Hf₂PdZn (space group Amm2, orthorhombic) by ML-DFT (r2SCAN) -> resistivity times mean free path along worst axis 20 ×10⁻¹⁶ Ω m²
Ni2Ti3Al3 (space group P-62m) by ML-DFT (r2SCAN) -> interband ε2 (2 eV) 25